Calculated results with some random noise added

Task: estimate the approximate HSE result for a P-for-C substitution complexed with a S-for-C substitution (PC–SC) in 4H-silicon carbide (space group P6₃mc).
Answer: (+3/+2) thermodynamic transition level above the valence band edge 2.01 eV

Q: What does approximate HSE give for an Al-for-Hf substitution complexed with interstitial F (Al_Hf–Fᵢ) in monoclinic hafnium oxide (space group P2₁/c) (remark: Al_Hf–F_i(0) can rearrange into a lower defect; Al_Hf–F_i can rearrange into a lower defect)?
A: The (0/-2) thermodynamic transition level above the valence band edge is 2.27 eV.

Task: estimate the approximate HSE result for a Sb-for-Ge substitution complexed with a Ge vacancy (SbGe–VGe) in rutile germanium dioxide (space group P4₂/mnm) (remark: the host may rearrange around Sb_Ge–v_Ge(+3); a lower state of Sb_Ge–v_Ge(+3) may be missing; the host may rearrange around Sb_Ge–v_Ge(+1)).
Answer: (+3/+1) thermodynamic transition level above the valence band edge 1.03 eV

Q: What does approximate HSE give for Al on Ga's site next to C on Ga's site in wurtzite GaN (space group P63mc) (remark: at or just beyond a band edge in HSE06)?
A: The (+1/0) thermodynamic transition level above the valence band edge is 2.9 eV.

Q: What does approximate HSE give for a Hf-for-Ga substitution complexed with a Mg-for-Ga substitution (HfGa–MgGa) in β-gallium oxide (space group C2/m)?
A: The (+1/0) thermodynamic transition level above the valence band edge is 0.35 eV.

Task: estimate the approximate HSE result for a substitutional Sn atom complexed with interstitial Ni (Sn_Si–Niᵢ) in silicon-I (remark: Sn_Si–Ni_i(0) is lower with its parts further apart).
Answer: (+1/0) thermodynamic transition level above the valence band edge 0.13 eV

Task: estimate the approximate HSE result for a S vacancy complexed with a S vacancy (VS–VS) in 2H-tungsten disulfide (space group P6₃/mmc) (remark: v_S–v_S(-2) has its parts in two layers).
Answer: (-1/-2) thermodynamic transition level above the valence band edge 1.17 eV

Task: estimate the approximate HSE result for a Mn-for-Al substitution (MnAl) in wurtzite aluminum nitride (space group P6₃mc).
Answer: (+2/+1) thermodynamic transition level above the valence band edge 0.4 eV

Task: estimate the approximate HSE result for a substitutional Bi atom complexed with a substitutional C atom (BiGe–CGe) in diamond-cubic germanium (space group Fd3̄m).
Answer: (0/-1) thermodynamic transition level above the valence band edge 1.15 eV

Task: estimate the approximate HSE result for a N-for-O substitution complexed with an O vacancy (NO–VO) in cubic yttrium oxide (space group Ia3̄).
Answer: (+2/+1) thermodynamic transition level above the valence band edge 1.29 eV

Task: estimate the approximate HSE result for a Si-for-La substitution complexed with a Si-for-La substitution (SiLa–SiLa) in hexagonal lanthanum oxide (remark: the host may rearrange around Si_La–Si_La(-2)).
Answer: (0/-2) thermodynamic transition level above the valence band edge 4.54 eV

Task: estimate the approximate HSE result for S on C's site next to interstitial C in C (space group Fd-3m).
Answer: (+2/+1) thermodynamic transition level above the valence band edge 0.74 eV